| compound | symmetry | case | theory | remark | result |
|---|---|---|---|---|---|
| K<sub>3</sub>In(AsO<sub>4</sub>)<sub>2</sub>(110) surface | C2/m | - | ML-DFT (r2SCAN) | - | E<sub>surf</sub> 0.58 J/m² |
| TmNiSn | Pnma | - | ML-DFT (r2SCAN) | - | plasma energy ħω_p 3.70 eV |
| Sr2YSbO6 | P21/c | Li on Sr's site | ML-DD-RSH-CAM | further charges may be stable | (-1/0) charge transition level above the VBM 2.07 eV |
| lithium niobate-structured LiNbO<sub>3</sub>(11−20) covered by Ru(0001) | - | - | ML-r2SCAN+rVV10 with HSE06 band edges | - | barrier height Φ<sub>Bn</sub> 1.24 eV |
| wolframite-structured ZnWO<sub>4</sub>(010) covered by Al(111) | - | - | ML-r2SCAN+rVV10 with HSE06 band edges | - | barrier height Φ<sub>Bn</sub> 0.28 eV |
| VPt<sub>3</sub> on a BP(001) substrate | - | - | ML-DFT (r2SCAN) | - | interfacial energy per unit area (γ<sub>int</sub>) 1.03 J/m² |
| Pd(111) on SnO2(100) (rutile structure) | - | - | ML-r2SCAN+rVV10 with HSE06 band edges | - | barrier height Φ<sub>Bn</sub> 0.09 eV |
| PtFe<sub>2</sub>Rh(101) surface | I4/mmm | - | ML-DFT (r2SCAN) | - | electron work function 4.35 eV |
| a-Si<sub>24.1</sub>Sr<sub>17.5</sub>O<sub>43.8</sub>N<sub>14.6</sub> | - | - | ML-DFT (r2SCAN) | a learned potential made the glass | energy of formation per atom -2.62 eV/atom |
| gallium | I4/mmm | dilute limit of Ti doping | ML-DFT (r2SCAN) | - | enthalpy of solution from the pure element -0.96 eV |
| Hg<sub>3</sub>W<sub>2</sub>O<sub>9</sub> | P2<sub>1</sub>/m | O self-interstitial | ML-r2SCAN with HSE06 band edges | further charges may be stable | (-1/0) charge transition level above the VBM 1.93 eV |
| SrSc<sub>2</sub>S<sub>4</sub> | Pnma | F dopant on a S site, optimal growth conditions for forming the defect | ML-r2SCAN with HSE06 band edges | further charges may be stable | ΔH<sub>f</sub> (E<sub>F</sub> = E<sub>VBM</sub> + E<sub>g</sub>/2) 0.02 eV |
| AgMg(110) on ZnF2(110) (rutile structure) | - | - | ML-r2SCAN+rVV10 with HSE06 band edges | - | barrier height Φ<sub>Bn</sub> 0.78 eV |
| Mg<sub>5</sub>Be<sub>7</sub>As<sub>8</sub> | C2/m | neutral Be vacancy, Be-rich regime | ML-r2SCAN+rVV10 | - | formation energy E<sub>f</sub> 0.75 eV |
| Ru(10-10)/single-layer MoSSe (S side down) contact | - | - | ML-r2SCAN+rVV10 with HSE06 band edges | this method failed a lab check | barrier height Φ<sub>Bn</sub> 0.71 eV |
| NdMg<sub>2</sub>(100) on top of Ag<sub>2</sub>BaSnS<sub>4</sub>(001), fit 3 | - | - | ML-r2SCAN+rVV10 with HSE06 band edges | this method failed a lab check; 4f levels left out | barrier height Φ<sub>Bn</sub> 0.47 eV |